Task: estimate the ML-r2SCAN with HSE06's shift result for Se73In27 glass (remark: a learned potential made the glass; this method failed a lab check).
Answer: predicted Tauc gap 1.30 eV

Task: estimate the ML-DFT-r2SCAN result for a neutral Ba vacancy (V_Ba) in hexagonal Ba2Zn6Cu3 (space group P-62m) (in the barium-rich limit).
Answer: formation energy 2.37 eV

Task: estimate the ML-r2SCAN with HSE06's shift result for Te47Zn41As12 glass (remark: a learned potential made the glass; this method failed a lab check).
Answer: predicted Tauc gap 1.32 eV

Q: What does ML-r2SCAN+U give for rhombohedral Ti2V2O9 (space group R-3m) (calculated at 300 K)?
A: The isotopically pure lattice thermal conductivity is 2.80 W/(m K).

Q: What does ML-DFT-r2SCAN give for rhombohedral Mn6O7 (space group R-3)?
A: The predicted band gap is 0.54 eV.

Q: What does ML-DFT-HSE06 give for CrThN2 (space group Pmmn)?
A: The predicted band gap is 0.04 eV.

Task: estimate the ML-DFT-r2SCAN result for a tetragonal TiPdBi(001) slab (space group I4/mmm).
Answer: surface energy 0.23 J/m2

Task: estimate the ML-DFT-r2SCAN result for SrHfZrCoNi (space group P2/m).
Answer: bulk modulus 64 GPa

Q: What does ML-r2SCAN+rVV10 give for bilayer Ta2NiSe6 (remark: this method failed a lab check)?
A: The work of separation is 0.336 J/m².

Task: estimate the ML-DFT-r2SCAN result for Sc8Ge3Te4As (space group R-3m).
Answer: formation energy -1.29 eV/atom

Task: estimate the ML-DFT-r2SCAN result for a cubic GdGa(110) slab (space group Pm-3m).
Answer: work function 3.41 eV

Q: What does ML-DFT-r2SCAN give for tetragonal DyNb2Ga4 (space group I4/mmm)?
A: The bulk modulus is 126 GPa.